At the ML model of the study of adsorption in HSE06 (starting from r²SCAN's structures) level, AgAu$_{3}$Sr$_{3}$(131) surface in C2/m shows an adsorption energy of S by HSE06 of -1.90 eV.